Predictions of a model fitted to DFT

* triclinic C10H12N4OS (P-1): ML-r2SCAN high-frequency dielectric constant 3.0
* Pu8Bi3Sb (Pbcn): ML-r2SCAN modulus of rigidity 28 GPa
* cubic Si(111) with a cubic YNiBi(110) overlayer: ML-r2SCAN+rVV10 (remark: this method failed a lab check) ideal work of separation 2.3 J/m^2
* triclinic NaO5TaTe (P-1), (111) face, from the bulk band edges: ML-HSE06 VBM depth below vacuum 7.1 eV
* tetragonal CuO6Sc2Te (P4_2/mnm): ML-r2SCAN+rVV10 modulus of rigidity 63 GPa
* tetragonal Au4Ca4Sc4Si3Zn (P4/mmm): ML-r2SCAN Drude plasma frequency 3.2 eV
* Li3Ca2NpS6 (C2/m): ML-G0W0 with spin-orbit coupling estimated Eg 2.0 eV
* cubic gold (Au) (Fm-3m), Zr at infinite dilution: ML-r2SCAN solution enthalpy referenced to the pure solute element -1.8 eV
* SrTiO3/PbHf0.5Ti0.5O3 heterojunction on a (001) SrTiO3 substrate: an ML model of a dielectric-dependent hybrid+SOC (remark: this method failed a lab check) valence-band offset (SrTiO3 minus PbHf0.5Ti0.5O3) -0.8 eV
* Mo(111)–1L PdS2 interface: ML-r2SCAN+rVV10 with HSE06 band edges (remark: this method failed a lab check) Schottky barrier Φn 1.3 eV
* rhombohedral La2MgPd3 (R-3m), (01-12) face: ML-r2SCAN surface energy per unit area 1.0 J/m^2
* SrAgAu2Al2 (P-3m1): ML-r2SCAN estimated Eg 0.0 eV